Properties predicted by machine learning for materials that may not exist

silver tetrachloroaurate (C2/c, #15) by ML-r²SCAN => conduction-band effective mass 2.41 mₑ